formula, method, unrelaxed work of separation W_sep [J/m²]
Pt (100) contact to monolayer MoTe2, ML-r2SCAN+rVV10, 1.73
monolayer SnS2 on Fe(110), ML-r2SCAN+rVV10, 5.84
As (01-12) contact to monolayer Bi2Se3, ML-r2SCAN+rVV10, 0.33
Au (111) contact to monolayer WSSe (S side down), ML-r2SCAN+rVV10, 0.59